Q: What does ML-r²SCAN shifted to the HSE06 gap give for TaBiOF₆ in Aem2, No. 39?
A: The birefringence at long wavelengths is 0.09.

Task: estimate the ML-r²SCAN+U shifted to the HSE06 gap result for Cu₂Hf₃SbP₆O₂₄ in R3, No. 146.
Answer: birefringence at long wavelengths 0.05

Q: What does ML-r²SCAN+rVV10 shifted to the HSE06 gap give for BaGaRh3O7 in Pc?
A: The birefringence at long wavelengths is 0.16.

Q: What does ML-r²SCAN+rVV10 shifted to the HSE06 gap give for V₂Tl₃Mg₂SiF₁₆ in P3̄m1, No. 164?
A: The birefringence at long wavelengths is 0.007.

Q: What does ML-r²SCAN shifted to the HSE06 gap give for RaBe2Ge2O7 in Pmn21?
A: The birefringence at long wavelengths is 0.021.

Task: estimate the ML-r²SCAN+rVV10 shifted to the HSE06 gap result for C₁₅H₁₄V₂O in P1̄, No. 2.
Answer: birefringence at long wavelengths 0.21

Q: What does ML-r²SCAN shifted to the HSE06 gap give for TiTl₂TeO₆ in R3, No. 146?
A: The birefringence at long wavelengths is 0.05.

Task: estimate the ML-r²SCAN+rVV10 shifted to the HSE06 gap result for SiGeTeSe3 in Cmc21.
Answer: birefringence at long wavelengths 0.3

Q: What does ML-r²SCAN shifted to the HSE06 gap give for SrZnO2 in Pnma?
A: The birefringence at long wavelengths is 0.04.

Q: What does ML-r²SCAN+rVV10 shifted to the HSE06 gap give for AuLiI₄ in C2/c, No. 15?
A: The birefringence at long wavelengths is 0.5.

Q: What does ML-r²SCAN shifted to the HSE06 gap give for MgSeO3 in P21/c?
A: The birefringence at long wavelengths is 0.11.

Q: What does ML-r²SCAN shifted to the HSE06 gap give for LiRb₃P₂O₇ in C222₁, No. 20?
A: The birefringence at long wavelengths is 0.007.

Q: What does ML-r²SCAN shifted to the HSE06 gap give for Ta₄Zn₃O₁₂F₂ in R3̄m, No. 166?
A: The birefringence at long wavelengths is 0.08.

Q: What does ML-r²SCAN shifted to the HSE06 gap give for rutile cobalt fluoride?
A: The birefringence at long wavelengths is 0.024.

Q: What does ML-r²SCAN+rVV10 shifted to the HSE06 gap give for Al₂BaSe₄ in Cccm, No. 66?
A: The birefringence at long wavelengths is 0.08.

Task: estimate the ML-r²SCAN shifted to the HSE06 gap result for AlRb₃S₃ in P2₁/c, No. 14.
Answer: birefringence at long wavelengths 0.025

Task: estimate the ML-r²SCAN shifted to the HSE06 gap result for TlCu₃O₆H₆Cl₃ in P3̄m1, No. 164.
Answer: birefringence at long wavelengths 0.04

Q: What does ML-r²SCAN+rVV10 shifted to the HSE06 gap give for MgLiBrF₂ in P2₁/m, No. 11?
A: The birefringence at long wavelengths is 0.05.

Task: estimate the ML-r²SCAN+rVV10 shifted to the HSE06 gap result for C₉H₈SnN₄O₃ in P1̄, No. 2.
Answer: birefringence at long wavelengths 0.5

Q: What does ML-r²SCAN+U shifted to the HSE06 gap give for PaCs₂OCl₅ in I4mm, No. 107?
A: The birefringence at long wavelengths is 0.012.

Q: What does ML-r²SCAN+U shifted to the HSE06 gap give for BaZnSeSO8 in I-4m2?
A: The birefringence at long wavelengths is 0.03.

Q: What does ML-r²SCAN+rVV10 shifted to the HSE06 gap give for K2LiLaBr6 in R3?
A: The birefringence at long wavelengths is 0.008.

Task: estimate the ML-r²SCAN+rVV10 shifted to the HSE06 gap result for CaGaScSe4 in P21/m.
Answer: birefringence at long wavelengths 0.13

Q: What does ML-r²SCAN shifted to the HSE06 gap give for SnTi₂Mg₆O₁₂ in C2, No. 5?
A: The birefringence at long wavelengths is 0.05.